1. interface of SiGe (Ge content 62.5%) with GaAsSb (Sb content 25%), (110) orientation, at the in-plane lattice constant of Ge: ML-HSE06+SOC (remark: this method failed a lab check) hole barrier from the first layer into the second -0.06 eV
2. InAs0.8125P0.1875/In0.9375Ga0.0625As on InAs(001): ML-HSE06+SOC (remark: this method failed a lab check) hole barrier from the first layer into the second -0.06 eV
3. interface of InAs with In0.0625Al0.1875Ga0.75Sb, (001) orientation, at the in-plane lattice constant of InP: ML-HSE06+SOC (remark: this method failed a lab check) hole barrier from the first layer into the second -0.66 eV
4. interface of ZnTe with In0.375Al0.625As0.8125P0.1875, (001) orientation, at the in-plane lattice constant of AlP0.0625Sb0.9375: ML-HSE06+SOC (remark: this method failed a lab check) hole barrier from the first layer into the second 0.04 eV
5. Al0.75Ga0.25As0.3125P0.5625Sb0.125/Al0.3125Ga0.6875As0.875P0.125 on GaP(001): ML-HSE06+SOC (remark: this method failed a lab check) hole barrier from the first layer into the second -0.18 eV
6. interface of ZnCdSe (Zn content 43.75%) with AlAsSb (Sb content 75%), (001) orientation, at the in-plane lattice constant of In0.9375Al0.0625As: ML-HSE06+SOC (remark: this method failed a lab check) hole barrier from the first layer into the second -0.98 eV
7. interface of Mg0.375Cd0.125Zn0.5O with ZnO, (0001) orientation, at the in-plane lattice constant of ZnO: ML-HSE06+SOC (remark: this method failed a lab check) hole barrier from the first layer into the second -0.30 eV
8. Zn0.5625Cd0.4375Se/InAs0.8125P0.1875 on Si0.25Ge0.75(110): ML-HSE06+SOC (remark: this method failed a lab check) hole barrier from the first layer into the second -1.01 eV
9. interface of GaP with Al0.6875Ga0.3125As0.375P0.625, (001) orientation, at the in-plane lattice constant of In0.125Al0.875As: ML-HSE06+SOC (remark: this method failed a lab check) hole barrier from the first layer into the second 0.30 eV
10. AlAs0.5P0.5/GaAs0.3125P0.6875 on GaAs(001): ML-HSE06+SOC (remark: this method failed a lab check) hole barrier from the first layer into the second -0.56 eV
11. interface of InGaAs (In content 93.75%) with GaAsSb (Sb content 37.5%), (001) orientation, at the in-plane lattice constant of InP: ML-HSE06+SOC (remark: this method failed a lab check) hole barrier from the first layer into the second -0.22 eV
12. interface of In0.875Ga0.125As0.4375P0.5625 with In0.5Ga0.5P0.625Sb0.375, (110) orientation, at the in-plane lattice constant of InP: ML-HSE06+SOC (remark: this method failed a lab check) hole barrier from the first layer into the second -0.39 eV
13. interface of Zn0.1875Cd0.125Mg0.6875S with Zn0.1875Mg0.8125S0.3125Se0.4375Te0.25, (001) orientation, at the in-plane lattice constant of InAs: ML-HSE06+SOC (remark: this method failed a lab check) hole barrier from the first layer into the second -0.73 eV
14. interface of InGaAs (In content 25%) with In0.625Al0.375As0.25P0.75, (110) orientation, at the in-plane lattice constant of GaAs: ML-HSE06+SOC (remark: this method failed a lab check) hole barrier from the first layer into the second 0.51 eV
15. interface of InAsP (P content 81.25%) with InAs0.375P0.1875Sb0.4375, (110) orientation, at the in-plane lattice constant of InP: ML-HSE06+SOC (remark: this method failed a lab check) hole barrier from the first layer into the second -0.96 eV
16. interface of InGaN (In content 18.75%) with AlGaN (Al content 50%), (0001) orientation, at the in-plane lattice constant of GaN: ML-HSE06+SOC (remark: this method failed a lab check) hole barrier from the first layer into the second 0.56 eV
17. interface of InAlAs (In content 31.25%) with In0.3125Ga0.6875As0.5Sb0.5, (001) orientation, at the in-plane lattice constant of InP: ML-HSE06+SOC (remark: this method failed a lab check) hole barrier from the first layer into the second -0.82 eV
18. interface of SiGe (Ge content 90.625%) with SiSn (Sn content 6.25%), (001) orientation, at the in-plane lattice constant of Si: ML-HSE06+SOC (remark: this method failed a lab check) hole barrier from the first layer into the second 0.70 eV
19. interface of InAlAs (In content 81.25%) with InAsP (P content 18.75%), (001) orientation, at the in-plane lattice constant of InP: ML-HSE06+SOC (remark: this method failed a lab check) hole barrier from the first layer into the second -0.06 eV
20. Al0.8125Ga0.1875P0.8125Sb0.1875/In0.3125Al0.6875As0.6875P0.3125 on AlAs0.8125P0.1875(110): ML-HSE06+SOC (remark: this method failed a lab check) hole barrier from the first layer into the second -0.04 eV
21. In0.4375Ga0.5625As0.1875P0.8125/CdS0.75Se0.25 on GaAs0.6875P0.3125(001): ML-HSE06+SOC (remark: this method failed a lab check) hole barrier from the first layer into the second 0.73 eV
22. Sn/Si0.90625Ge0.0625Sn0.03125 on Si0.25Ge0.75(110): ML-HSE06+SOC (remark: this method failed a lab check) hole barrier from the first layer into the second 0.82 eV
23. interface of In0.25Al0.125Ga0.625As with AlAs, (001) orientation, at the in-plane lattice constant of Zn0.375Cd0.625Se: ML-HSE06+SOC (remark: this method failed a lab check) hole barrier from the first layer into the second 0.43 eV
24. interface of Al0.3125Ga0.6875As0.75P0.25 with GaAsSb (Sb content 18.75%), (001) orientation, at the in-plane lattice constant of GaAs: ML-HSE06+SOC (remark: this method failed a lab check) hole barrier from the first layer into the second -0.56 eV
25. interface of InPSb (Sb content 56.25%) with AlAsSb (Sb content 50%), (001) orientation, at the in-plane lattice constant of InP: ML-HSE06+SOC (remark: this method failed a lab check) hole barrier from the first layer into the second 0.67 eV
26. interface of ZnCdSe (Zn content 25%) with InAsP (P content 62.5%), (001) orientation, at the in-plane lattice constant of GaSb: ML-HSE06+SOC (remark: this method failed a lab check) hole barrier from the first layer into the second -0.57 eV
27. Zn0.4375Cd0.5625Se/Zn0.3125Cd0.6875Se on Si0.59Ge0.41(001): ML-HSE06+SOC (remark: this method failed a lab check) hole barrier from the first layer into the second -0.03 eV
28. interface of InGaAs (In content 56.25%) with GaSb, (001) orientation, at the in-plane lattice constant of Al0.375Ga0.625Sb: ML-HSE06+SOC (remark: this method failed a lab check) hole barrier from the first layer into the second -0.38 eV
29. Hg0.625Mg0.375S/In0.4375Al0.5625As on InP(001): ML-HSE06+SOC (remark: this method failed a lab check) hole barrier from the first layer into the second -0.80 eV
30. interface of CdS with In0.6875Ga0.3125As0.5625P0.4375, (001) orientation, at the in-plane lattice constant of InP: ML-HSE06+SOC (remark: this method failed a lab check) hole barrier from the first layer into the second -1.19 eV
31. interface of GaAs with InAlP (In content 37.5%), (110) orientation, at the in-plane lattice constant of GaP: ML-HSE06+SOC (remark: this method failed a lab check) hole barrier from the first layer into the second 0.90 eV
32. interface of In0.125Ga0.875As0.625P0.375 with GaAs, (110) orientation, at the in-plane lattice constant of GaP0.875Sb0.125: ML-HSE06+SOC (remark: this method failed a lab check) hole barrier from the first layer into the second -0.16 eV